# Output of a DFT surrogate for materials that may not exist (not calculations)

* BaSrFe4O8 (P6122): ML-DFT-HSE06 electronic contribution to the dielectric constant 3.79
* Li3W2Cl9 (P63/mmc): ML-DFT-HSE06 electronic contribution to the dielectric constant 3.28
* ZrO2/BeNb interface, with 4.5 interfacial O atoms per nm²: ML-DFT-r2SCAN (remark: a learned potential made the glass; this method failed a lab check) metal gate effective work function 3.84 eV
* CuHgHfTe3 (C2/m), (001) surface plane: ML-RPBE DFT-RPBE adsorption energy E_ads of H 0.68 eV
* GaN(10-10) contacted by Sn4As3: ML-r²SCAN with HSE06 band edges (remark: this method failed a lab check) n-type SBH 0.92 eV
* Sc2WSi2 (P4/mbm), (210) surface plane: ML-RPBE DFT-RPBE adsorption energy E_ads of H -1.10 eV
* TlBaF5 (Pnma): ML-DFT-HSE06 predicted Eg 4.64 eV
* double-layer MgAsSe3: ML-r²SCAN+rVV10 (remark: this method failed a lab check) work of adhesion 0.242 J/m2
* La2BiLiS5 (Pnma), (101) surface, from the bulk band edges: ML-DFT-r2SCAN valence band maximum below the vacuum level 5.67 eV
* FeB(110) [Pnma]/Bi2Te2S(0001) [R-3m] interface: ML-r²SCAN+rVV10 with HSE06 band edges (remark: this method failed a lab check) n-type SBH -0.69 eV
* K2Pd3Te3 (P-62m): ML-DFT-r2SCAN formation enthalpy -0.64 eV per atom
* Nb3InP (P-31m): ML-DFT-HSE06 predicted Eg 0.00 eV
* GeZrTeOx glass (Ge:Zr:Te = 49:38:13): ML-r²SCAN+rVV10 (remark: a learned potential made the glass) formation energy -2.36 eV per atom
* NbIBr2Cl (C2/m), (001) surface plane: ML-r²SCAN+rVV10 valence band maximum below the vacuum level 6.39 eV
* KLi2VSe4 (Ama2): ML-DFT-HSE06 electronic contribution to the dielectric constant 4.60
* MoPt4Pd (F-43m): ML-DFT-r2SCAN formation enthalpy -0.16 eV per atom
* Te0.53Ge0.27As0.14Sb0.06 glass: ML-r²SCAN with HSE06's shift (remark: a learned potential made the glass; this method failed a lab check) predicted Tauc optical gap 0.56 eV
* SrCa2Y9Mo4N19 (R3m), 300 K: ML-DFT-r2SCAN isotopically pure lattice thermal conductivity 4.3 W m-1 K-1
* In2PdBr4 (I4/mmm): ML-DFT-HSE06 predicted Eg 1.17 eV
* Gd2Ni2BiSb (Pm): ML-DFT-HSE06 predicted Eg 0.32 eV
* double-layer CrSBr: ML-r²SCAN+rVV10 (remark: this method failed a lab check) work of adhesion 0.239 J/m2
* Lu3Sc5O12 (P21/m): ML-DFT-r2SCAN static εr 18.9
* CsPbS4 (P21): ML-DFT-HSE06 predicted Eg 1.94 eV
* NaCa3SbO6 (R-3c): ML-DFT-r2SCAN electronic contribution to the dielectric constant 3.38
* RbTaTeO6 (R3), (11-26) surface: ML-DFT-PBEsol specific surface energy 0.89 J/m2
* GaSb(110) contacted by W: ML-DFT-r2SCAN interfacial energy γ 1.79 J/m2
* MgZnTe2 (Pna21), (110) surface: ML-r²SCAN+rVV10 valence band maximum below the vacuum level 5.81 eV
* LaCu2ScTe2Se2 (R3m), interstitial Zn: an ML model of the study of a defect (r²SCAN, against HSE06's band edges) (remark: further charges may be stable) ΔEf of the defect at midgap under optimal growth conditions for its formation 2.24 eV
* In3Ni6Sn5Se3S8 (R-3m): ML-DFT-r2SCAN predicted Eg 0.00 eV
* TlSb on amorphous SiO2: ML-DFT-r2SCAN (remark: a learned potential made the glass; this method failed a lab check) metal gate effective work function 3.79 eV
* Ta5Re3 (P4/mmm), (110) surface plane: ML-DFT-r2SCAN specific surface energy 3.28 J/m2
* Pr2ScIr4Sn3 (P-4m2): ML-DFT-r2SCAN shear elastic modulus 35.6 GPa